formula & theory & remark & valence offset (film less substrate) [eV] \\
\hline
Cmc21 Ag5SbS4(110) on I4/mmm RbAgO(100), fit 4 & ML-r2SCAN+rVV10 with HSE06 band edges & - & 0.11 \\
cubic BP(110) on orthorhombic BaAu2P4(011) & ML-r2SCAN+rVV10 with HSE06 band edges & - & -0.43 \\
P-3m1 ZrS2(0001) on Fm-3m K2Pt(110), fit 2 & ML-r2SCAN+rVV10 with HSE06 band edges & - & -0.91 \\
rhombohedral NiBr2(0001) on cubic TlBr(110) & ML-r2SCAN+rVV10 with HSE06 band edges & - & -1.52 \\
Fm-3m ZrO2(110) on Fdd2 Ba3P4(010) & ML-r2SCAN+rVV10 with HSE06 band edges & - & -3.37 \\
TiO2(100) [P4_2/mnm] on zinc-blende BeTe(110) & ML-r2SCAN+rVV10 with HSE06 band edges & - & -2.95 \\
cubic RbAu(110) on orthorhombic BaSiO3(001) & ML-r2SCAN+rVV10 with HSE06 band edges & - & 3.51 \\
rhombohedral RbErO2(0001) on rhombohedral CuRhO2(10-14) & ML-r2SCAN+rVV10 with HSE06 band edges & 4f levels left out & 0.65 \\
monoclinic Cu2SnS3(010) on cubic KMgF3(100) & ML-r2SCAN+rVV10 with HSE06 band edges & - & 4.43 \\
monoclinic Ga4GeO8(20-1) on cubic KBr(110) & ML-r2SCAN+rVV10 with HSE06 band edges & - & -2.03 \\
orthorhombic FeP2(101) on kesterite Cu2ZnSnS4(100) & ML-r2SCAN+rVV10 with HSE06 band edges & - & -0.09 \\
cubic LiBr(100) on rhombohedral Ba2NF(01-12), coincidence cell 2 & ML-r2SCAN+rVV10 with HSE06 band edges & - & -3.83 \\